Surrogate-model predictions

estimated HSE06 predicts that Nb on Ga's site next to interstitial Ga in wurtzite GaN (P63mc) has a pair binding energy (Nb$_{Ga}^{•}$ + Ga$_{i}^{•}$ → (Nb$_{Ga}$-Ga$_{i}$)$^{••}$, > 0 is attractive) of 0.71 eV.
surrogate HSE06 gives Ta substituting for Hf neighboring Sc substituting for Hf in baddeleyite-type HfO$_{2}$ a pair binding energy (Sc$_{Hf}$′ + Ta$_{Hf}^{×}$ → (Sc$_{Hf}$-Ta$_{Hf}$)′, > 0 is attractive) of 0.06 eV.